Estimated by a model fitted to DFT

With ML-estimated r2SCAN, we obtain for the Mn interstitial in the +4 charge state in tetragonal ZrO2 a migration barrier of 2.32 eV.

Calculations on a single Cl atom replacing O and substitutional Mg on the Ti site side by side in anatase TiO2 [I41/amd] with ML-HSE06 yield a Fermi-level-dependent binding energy at the conduction band's bottom of 0.6 eV.